crystal & symmetry & case & functional & remark & result \\
\hline
TiNF$_{7}$ & I23 & Nb at the Ti position ($\mathrm{Nb_{Ti}}$) & ML-r2SCAN with HSE06 band edges & further charges may be stable & (1+/0) level relative to the valence band maximum 4.54 eV \\
Fe$_{3}$Pt & P4/mmm & Pt hopping between interstitial positions, path: the easiest & ML-r2SCAN on a learned potential's paths & - & migration energy barrier 0.51 eV \\
CsBe$_{4}$P$_{3}$ & P4/mmm & - & ML-r2SCAN+rVV10, quasi-harmonic to first order & - & r²SCAN orientation-averaged coefficient of linear thermal expansion at 300 K 14.4 10⁻⁶/K \\
AuSn$_{2}$P (10-14) & R-3m & - & ML-r²SCAN & - & E$_{surf}$ 0.48 J/m^2 \\